Machine-learning estimates for real and hypothetical materials.

Compound  Space group  Case  Functional  Unrelaxed formation energy [eV]
HfReSn  No. 189  neutral rhenium vacancy defect, Re-rich  ML-r2SCAN  1.85
Sr3Zn8Ge3  Pnnm  neutral Zn vacancy, Zn-rich  ML-r2SCAN  0.74
CaHf₃₁AlCrN₁₇  No. 129  neutral nitrogen vacancy defect, N-rich  ML-r2SCAN  3.63
Ga₄PAs₃  No. 215  neutral gallium vacancy defect, Ga-rich  ML-r2SCAN+rVV10  4.30